Neural-network predictions for real and hypothetical materials:

KTlPdSe2 in P-1 | ML-r²SCAN and r²SCAN+rVV10 | static dielectric constant κ: 18.0
NaIn7Sb7(0001) surface in P-3m1, no. 164 | ML-DFT-r2SCAN | workfunction: 2.88 eV
non-crystalline Sb40Se23Te20Al17 | ML-r²SCAN+D3 (remark: a learned potential made the glass) | predicted band gap excluding tail states: 1.28 eV
Ca3Pd2Al in P4/mmm, no. 123 | ML-DFT-r2SCAN | shear modulus: 24.1 GPa